Estimates, from a fitted model

For each compound: ML-estimated band gap [eV]; ML-estimated heat conductivity [W m⁻¹ K⁻¹]; ML-estimated atomic volume Ω [Å³]
Cu2CdGeS2.97Se1.03 (Pmn21, orthorhombic): 1.87, 1.7, 20.6
SnKTe4: 0.95, 0.64, 36.5
Li3EuBi3NbS10: 0.93, 0.68, 22.2
Li2CdSi0.02Ge0.98S4: 3.18, 2.8, 21.1
Al2Sn3S12W3: 1.47, 1.8, 21.6
K2Sb8O13: 3.09, 1.8, 18.14
In0.93Ni0.07TaO4 (P2/c): 4.58, 5.5, 11.91
AuSeBr0.95O3Cl0.05: 2.47, 1.0, 18.60
Na3WBrO4: 4.80, 1.5, 17.62
Cd3MoSe2O10: 3.97, 1.2, 14.45
Hg0.12Cd1.88NF (Fm-3m, cubic): 2.41, 2.8, 14.53
In0.9Li0.1TaO4: 4.64, 4.7, 11.86
PbBr4: 2.12, 0.55, 36.1
Ga2O0.1S0.9Se2: 2.51, 1.5, 24.0
Li0.5Ag1.5CdSiTe4: 1.41, 0.53, 29.6
ordered LaAl0.5Ga0.5S3 (P21/c, monoclinic): 2.68, 1.2, 22.1
Nb0.5Ta0.5AgP4O13: 2.95, 2.0, 13.80
Rb2NaBiCl6 (Fm-3m): 3.18, 0.52, 30.6
Zr0.4Si0.6SnTe3: 0.47, 0.61, 31.2
In1.1Ag0.4Se2.6: 1.22, 0.9, 26.3
Sb0.8Bi0.2SeI: 1.48, 0.65, 31.6
Ba2CaSO6: 5.21, 2.7, 14.04
Zn0.92Fe0.08Se: 2.56, 4.9, 22.7
Nb6P0.94As0.06Ta3O25: 3.59, 2.1, 13.75